Estimated by a model fitted to DFT

{"formula": "Pm-3m ZrRh3(111) on P63/mmc Zr(0001)", "xc": "ML-predicted r2SCAN+rVV10", "separation work [J/m²]": 4.91}
{"formula": "TbNiSb (110)/KBiS2 (10-14) stack", "xc": "ML-predicted r2SCAN+rVV10", "separation work [J/m²]": 1.07}
{"formula": "P63/mmc Pr(0001) on P-3m1 TiSe2(0001)", "xc": "ML-predicted r2SCAN+rVV10", "separation work [J/m²]": 2.51}
{"formula": "Pt2Si (112)/Tm (0001) stack", "xc": "ML-predicted r2SCAN+rVV10", "separation work [J/m²]": 4.42}
{"formula": "RuAl (110)/ErAs (100) stack", "xc": "ML-predicted r2SCAN+rVV10", "separation work [J/m²]": 2.37}
{"formula": "P42/mnm MgF2(100) on Fm-3m KCl(100)", "xc": "ML-predicted r2SCAN+rVV10", "separation work [J/m²]": 0.38}
{"formula": "NbGe2 (10-10)/Pt (100) stack", "xc": "ML-predicted r2SCAN+rVV10", "separation work [J/m²]": 4.26}
{"formula": "Cu3Au(111) on Nb2O5(110) (B-type pentoxide structure)", "xc": "ML-predicted r2SCAN+rVV10", "remark": "this method failed a lab check: a work of adhesion's change between two substrates", "ideal work of separation (W_sep) [J/m²]": 0.93}
{"formula": "Ti5Si3 (10-11)/Ho (10-10) stack", "xc": "ML-predicted r2SCAN+rVV10", "separation work [J/m²]": 3.03}
{"formula": "TiSi2 (010) [Cmcm]/Mo5Si3 (100) stack", "xc": "ML-predicted r2SCAN+rVV10", "separation work [J/m²]": 5.09}
{"formula": "Mo2N (001)/VTc (110) stack", "xc": "ML-predicted r2SCAN+rVV10", "separation work [J/m²]": 4.5}
{"formula": "Fe (111)/Ga (001) stack", "xc": "ML-predicted r2SCAN+rVV10", "separation work [J/m²]": 3.35}